Estimates, from a fitted model

For each compound: ML-estimated band gap E_g [eV]; ML-estimated Young's modulus [GPa]; ML-estimated heat conductivity [W/mK]; ML-estimated heat of formation [eV per atom]
CdP, 1.0, 79, 2.34, -0.17
Al0.97In0.03N, 5.7, 309, 41.4, -1.58
Rb₄Sn₀.₇₅Ge₀.₂₅P₄Se₁₂, 2.0, 19.5, 0.58, -0.66
FeAgSeS₀.₉₆Te₀.₀₄, 0.56, 38.6, 1.91, -0.34
Ti₀.₈₅Mn₀.₁₅O₂, 2.6, 236, 3.90, -3.07
K2MgO2, 4.3, 61, 2.82, -2.03
Mg₀.₈₇Cu₀.₁₃O, 3.0, 272, 9.7, -2.79
I4/mcm BaPTaO₂, 1.1, 179, 2.82, -2.52